Surrogate-model predictions

| crystal | system | theory | binding energy E_b for Cr_i^• + H_i^× ⇌ (Cr_i–H_i)^• (positive = bound) [eV] |
|---|---|---|---|
| 4H-silicon carbide | nearest-neighbor Cr_i–H_i pair | surrogate HSE06 | 2.06 |